Rough figures, taken from calculations and perturbed at random

According to approximate HSE06, a vacancy on the aluminum site beside substitutional carbon on the arsenic sublattice in zinc-blende AlAs (remark: C_As–v_Al can rearrange into a lower defect) has a ε(-1/-2) above the valence band maximum of 0.39 eV. At the approximate HSE06 level, a nearest-neighbor pair of a Mg atom occupying a Ti site and a Mg_Ti substitution in rutile TiO2 (remark: sensitive to the host's soft mode; the host may rearrange around Mg_Ti–Mg_Ti(0); Mg_Ti–Mg_Ti(-4) may not be converged) shows a transition level above valence band (0/-4) of 0.47 eV. At the approximate HSE06 level, a complex of Si in place of one Al atom and the N vacancy in wurtzite AlN (remark: Si_Al–v_N(-4) may not be converged) shows a thermodynamic -3/-4 level above the valence band of 5.55 eV. At the approximate HSE06 level, Si on Hf's site next to Y on Hf's site in monoclinic HfO2 in P21/c (remark: some electrons of Si_Hf–Y_Hf(-2) may be the host's own) shows a -1/-2 ionization level above the VBM of 5.22 eV.